Estimated by a model fitted to DFT

compound & method & remark & work of separation W$_{sep}$ [J/m2] \\
\hline
AgMg(110) in contact with zircon-type HfSiO$_4$(101) & ML-r²SCAN+rVV10 & this method failed a lab check: a work of adhesion's change between two substrates & 1.42 \\